Estimates, from a fitted model

For each compound: ML-estimated band gap [electron volts]; ML-estimated bulk modulus [GPa]; ML-estimated volume per atom [Å³]; ML-estimated isotropic shear modulus [GPa]
NaSiAuN$_4$O$_{14}$ is 3.06, 16.7, 14.1, 9.8
B7K3Li4O14 is 6.66, 42.2, 11.3, 23.4
Gd$_{0.9985}$Yb$_{0.0015}$FeO$_3$ is 2.18, 185, 11.5, 85
P6$_3$mc Ca$_{0.82}$Sr$_{0.18}$O is 6.29, 108, 14.4, 71
BiSeCl is 1.52, 30.0, 27, 12.7
Cu2CdGaS4 is 1.97, 79, 19.9, 28.3
BaSc2Fe2S2O10 is 2.68, 75, 13.4, 38.4
P2$_1$ K$_2$MgGe$_3$Se$_8$ is 2.24, 19.7, 28, 10.8
RbCuP is 1.37, 34.9, 25, 18.0
La$_4$Ga$_2$Te$_2$Se$_3$S$_4$ is 1.68, 56, 26, 26.4
Na2Cd0.25Be0.75Ge2S6 is 3.07, 28.6, 23, 14.1
Ba$_{13}$Ge$_6$Sn$_8$As$_{22}$ is 0.61, 41.6, 30, 22.4
As$_{0.17}$P$_{0.83}$ is 0.17, 28.4, 19.9, 22.3
Co6Ge6Cl24H12 is 3.47, 13.9, 20, 8.2
Lu$_2$Se$_3$ is 2.41, 55, 27, 28.7
Mn2P2S5 is 2.67, 33.5, 20, 19.5
LiGaSiPdSe$_6$ is 1.90, 32.9, 24, 15.7
KBiTe$_2$ is 0.58, 28.4, 36, 15.8
I4$_1$/a BaW$_{0.01}$Mo$_{0.99}$O$_4$ is 4.44, 56, 16.6, 26.4
InSnSbSe is 0.27, 37.3, 29, 16.4
Li$_3$VS$_4$ is 2.18, 23.3, 21, 9.7
ZnSb$_2$Br$_2$O$_3$ is 3.19, 29.1, 21, 16.2
Cm SrNb$_2$V$_{1.8}$Ti$_{0.2}$O$_{11}$ is 2.18, 71, 14.5, 38.0
Mg0.81Mn2.19WO6 is 2.47, 149, 11.2, 64